Machine-learning estimates for known or invented materials

When tetragonal B2 F8 Sr1 (space group P42/m) is calculated with ML-DFT-r2SCAN, the minimum phonon thermal conductivity is 0.85 W/mK.
When Sr2La2ScMn6ZnCu8 (space group R-3m) is calculated with ML-DFT-r2SCAN (remark: probably metallic, and in good metals electrons carry most of the heat), the minimum phonon thermal conductivity is 0.653 W/mK.
We ran ML-DFT-r2SCAN on InGa14Bi (space group Amm2) (remark: probably metallic, and in good metals electrons carry most of the heat) and found that its minimum phonon thermal conductivity is 0.424 W/mK.
We ran ML-r2SCAN+rVV10 on monoclinic Bi1 Hf3 N1 (space group P21/m) (remark: probably metallic, and in good metals electrons carry most of the heat) and found that its minimum phonon thermal conductivity is 0.623 W/mK.
We ran ML-DFT-r2SCAN on hexagonal Ge3 Hf1 Ni2 (space group P6/mmm) (remark: probably metallic, and in good metals electrons carry most of the heat) and found that its minimum phonon thermal conductivity is 0.91 W/mK.
When monoclinic F7 Ge1 K3 (space group Cm) is calculated with ML-DFT-r2SCAN, the minimum phonon thermal conductivity is 0.732 W/mK.
When RuPtZn2 (space group P21/m) is calculated with ML-DFT-r2SCAN (remark: probably metallic, and in good metals electrons carry most of the heat), the minimum phonon thermal conductivity is 0.90 W/mK.
When hexagonal Ag1 B1 Ni2 P2 Sb2 Zr2 (space group P-6m2) is calculated with ML-DFT-r2SCAN (remark: probably metallic, and in good metals electrons carry most of the heat), the minimum phonon thermal conductivity is 0.87 W/mK.
When Cs2KMgInSn3 (space group P212121) is calculated with ML-DFT-r2SCAN, the minimum phonon thermal conductivity is 0.253 W/mK.
When tetragonal Au1 La21 Sb2 Se31 (space group P-421m) is calculated with ML-DFT-r2SCAN, the minimum phonon thermal conductivity is 0.504 W/mK.
We ran ML-DFT-r2SCAN on ScCr6Ga6 (space group Amm2) (remark: probably metallic, and in good metals electrons carry most of the heat) and found that its minimum phonon thermal conductivity is 1.07 W/mK.
We ran ML-DFT-r2SCAN on Er2LuC2 (space group R-3m) (remark: probably metallic, and in good metals electrons carry most of the heat) and found that its minimum phonon thermal conductivity is 0.579 W/mK.
We ran ML-DFT-r2SCAN on Na5Ho4Hf4O16Cl (space group I-4) and found that its minimum phonon thermal conductivity is 1.06 W/mK.
We ran ML-DFT-r2SCAN on monoclinic B4 Cr3 Nb2 (space group P21/c) (remark: probably metallic, and in good metals electrons carry most of the heat) and found that its minimum phonon thermal conductivity is 2.40 W/mK.
When cubic Co4 Ga4 La3 (space group I-43m) is calculated with ML-DFT-r2SCAN (remark: probably metallic, and in good metals electrons carry most of the heat), the minimum phonon thermal conductivity is 0.700 W/mK.
We ran ML-DFT-r2SCAN on hexagonal Al2 Ba2 Ga5 La2 Pd2 Sn3 (space group P-6) (remark: probably metallic, and in good metals electrons carry most of the heat) and found that its minimum phonon thermal conductivity is 0.553 W/mK.
We ran ML-DFT-r2SCAN on TaIr3In2 (space group P4/mmm) (remark: probably metallic, and in good metals electrons carry most of the heat) and found that its minimum phonon thermal conductivity is 0.775 W/mK.
We ran ML-r2SCAN+U on cubic Ba2 Mn1 O6 Zr1 (space group Fm-3m) and found that its minimum phonon thermal conductivity is 1.53 W/mK.
We ran ML-DFT-r2SCAN on tetragonal Dy1 Ru2 Sb2 (space group I4/mmm) (remark: probably metallic, and in good metals electrons carry most of the heat) and found that its minimum phonon thermal conductivity is 0.658 W/mK.
We ran ML-DFT-r2SCAN on Sr3Rh4Mg2 (space group C2/m) (remark: probably metallic, and in good metals electrons carry most of the heat) and found that its minimum phonon thermal conductivity is 0.556 W/mK.
When orthorhombic As1 Ba1 Pd3 (space group Imma) is calculated with ML-DFT-r2SCAN (remark: probably metallic, and in good metals electrons carry most of the heat), the minimum phonon thermal conductivity is 0.527 W/mK.
When monoclinic Fr1 S2 Sb1 (space group C2/c) is calculated with ML-r2SCAN+rVV10, the minimum phonon thermal conductivity is 0.259 W/mK.
We ran ML-DFT-r2SCAN on rhombohedral Al3 B4 O12 Y1 (space group R32) and found that its minimum phonon thermal conductivity is 2.48 W/mK.
When tetragonal Ag3 Ba2 Sn4 Zn1 (space group P-4m2) is calculated with ML-DFT-r2SCAN (remark: probably metallic, and in good metals electrons carry most of the heat), the minimum phonon thermal conductivity is 0.422 W/mK.
When tetragonal Cu1 P3 (space group P4/nmm) is calculated with ML-DFT-r2SCAN (remark: probably metallic, and in good metals electrons carry most of the heat), the minimum phonon thermal conductivity is 1.18 W/mK.
When orthorhombic B3 Cr12 N4 Pd3 (space group Fmmm) is calculated with ML-DFT-r2SCAN (remark: probably metallic, and in good metals electrons carry most of the heat), the minimum phonon thermal conductivity is 1.65 W/mK.
When Ho3NS3 (space group C2/c) is calculated with ML-DFT-r2SCAN, the minimum phonon thermal conductivity is 0.697 W/mK.
We ran ML-DFT-r2SCAN on VSc4 (space group I4/m) (remark: probably metallic, and in good metals electrons carry most of the heat) and found that its minimum phonon thermal conductivity is 0.801 W/mK.
When tetragonal Ga1 Mg2 Sc1 (space group P4/mmm) is calculated with ML-DFT-r2SCAN (remark: probably metallic, and in good metals electrons carry most of the heat), the minimum phonon thermal conductivity is 0.90 W/mK.
When ScPd2Zn9 (space group R-3m) is calculated with ML-DFT-r2SCAN (remark: probably metallic, and in good metals electrons carry most of the heat), the minimum phonon thermal conductivity is 0.95 W/mK.
We ran ML-r2SCAN+rVV10 on Mg2Zn2TeSe3 (space group C2) and found that its minimum phonon thermal conductivity is 0.556 W/mK.
We ran ML-DFT-r2SCAN on hexagonal Al3 B10 Mg2 (space group P6/mmm) (remark: probably metallic, and in good metals electrons carry most of the heat) and found that its minimum phonon thermal conductivity is 3.01 W/mK.